# Estimates from a network trained on simulations for real and hypothetical materials

We ran ML-HSE06 hybrid DFT on a-Ge16As35Te20Se29 (at.%) (remark: a learned potential made the glass) and found that its predicted gap without tail states is 1.73 eV. We ran ML-HSE06 hybrid DFT on a-Si0.59Ta0.32Sc0.09O1.287N0.552 (remark: a learned potential made the glass) and found that its predicted gap with tail states is 3.57 eV. When a-(SiO2)0.726(Al2O3)0.19(SrO)0.083 is calculated with ML-HSE06 hybrid DFT (remark: a learned potential made the glass), the predicted gap with tail states is 5.71 eV. We ran ML-r2SCAN+D3 on a-Ga16Te5Se79 (at.%) (remark: a learned potential made the glass) and found that its predicted gap without tail states is 1.23 eV. When amorphous Ti42Si35La23 oxide is calculated with ML-HSE06 hybrid DFT (remark: a learned potential made the glass), the predicted gap with tail states is 4.56 eV. When amorphous As73Mg27 oxynitride with 8% N is calculated with ML-HSE06 hybrid DFT (remark: a learned potential made the glass), the predicted gap with tail states is 4.00 eV. When amorphous Si66Al34 oxynitride with 18% N is calculated with ML-r2SCAN meta-GGA (remark: a learned potential made the glass), the predicted gap with tail states is 3.91 eV. We ran ML-HSE06 hybrid DFT on a-Sc19Ge12Se69 (at.%) (remark: a learned potential made the glass) and found that its predicted gap without tail states is 2.37 eV. We ran ML-HSE06 hybrid DFT on a-Ge38Si8As24Se30 (at.%) (remark: a learned potential made the glass) and found that its predicted gap without tail states is 1.67 eV. When amorphous Ta49S43Al8 oxide is calculated with ML-r2SCAN meta-GGA (remark: a learned potential made the glass), the predicted gap with tail states is 3.49 eV. When a-(Al2O3)0.351(MgO)0.446(SiO2)0.203 is calculated with ML-HSE06 hybrid DFT (remark: a learned potential made the glass), the predicted gap with tail states is 5.06 eV. When amorphous As87Ta13 oxide is calculated with ML-r2SCAN meta-GGA (remark: a learned potential made the glass), the predicted gap with tail states is 3.29 eV. When a-Si0.55Mg0.39Ti0.06O0.98N0.42 is calculated with ML-r2SCAN meta-GGA (remark: a learned potential made the glass), the predicted gap with tail states is 2.48 eV. We ran ML-r2SCAN meta-GGA on a-(SrO)0.453(SiO2)0.442(Al2O3)0.105 (remark: a learned potential made the glass) and found that its predicted gap with tail states is 4.23 eV. When a-Ge29Te51S20 (at.%) is calculated with ML-r2SCAN+D3 (remark: a learned potential made the glass), the predicted gap without tail states is 1.11 eV. We ran ML-r2SCAN meta-GGA on amorphous La53Sb26Sc21 oxide (remark: a learned potential made the glass) and found that its predicted gap with tail states is 3.65 eV.